Approximate values from a learned model for materials that may not exist (not calculations)

## La6Mn3Ge4Te17 [P21, monoclinic]
ML-r2SCAN+rVV10 results
largest atomic moment: 4.5 μB